{"formula": "GeSeO4", "sg": "C2/c", "case": "(10-1) surface, from the bulk band edges", "xc": "ML-r2SCAN", "ionization potential [eV]": 7.92}
{"formula": "MgZn2P2", "sg": "P-3m1, #164", "case": "(10-11) surface plane, from the bulk band edges", "xc": "ML-HSE06", "ionization potential [eV]": 4.40}
{"formula": "CdZnFe(AsO4)2(O2)", "sg": "P-1, #2", "case": "(112) surface plane, from the bulk band edges", "xc": "ML-r2SCAN+U", "ionization potential [eV]": 7.96}
{"formula": "LaAuOSe", "sg": "Cmme, #67", "case": "(100) surface plane, from the bulk band edges", "xc": "ML-r2SCAN", "ionization potential [eV]": 4.91}
{"formula": "Zn3Ti2O7", "sg": "Cmc21, #36", "case": "(100) surface plane, from the bulk band edges", "xc": "ML-r2SCAN", "ionization potential [eV]": 6.34}
{"formula": "Cu2Hg2O5", "sg": "P3m1", "case": "(11-20) surface, from the bulk band edges", "xc": "ML-HSE06", "ionization potential [eV]": 6.67}
{"formula": "CaVN3", "sg": "Pnma, #62", "case": "(100) surface plane, from the bulk band edges", "xc": "ML-HSE06", "ionization potential [eV]": 4.97}
{"formula": "LaTmSe3", "sg": "Cmcm, #63", "case": "(110) surface plane, from the bulk band edges", "xc": "ML-r2SCAN+rVV10", "remark": "4f levels left out", "ionization potential [eV]": 5.70}
{"formula": "SrGa2O4", "sg": "Pnma, #62", "case": "(101) surface plane, from the bulk band edges", "xc": "ML-HSE06", "ionization potential [eV]": 7.79}
{"formula": "MnFe2TiO6", "sg": "Pna21, #33", "case": "(110) surface plane, from the bulk band edges", "xc": "ML-r2SCAN+U+rVV10", "ionization potential [eV]": 5.66}
{"formula": "Ba2Pd(VO4)2", "sg": "C2/m, #12", "case": "(31-2) surface plane, from the bulk band edges", "xc": "ML-HSE06", "ionization potential [eV]": 6.76}
{"formula": "FrLi2I3", "sg": "P-4m2, #115", "case": "(110) surface plane, from the bulk band edges", "xc": "ML-r2SCAN+rVV10", "ionization potential [eV]": 6.06}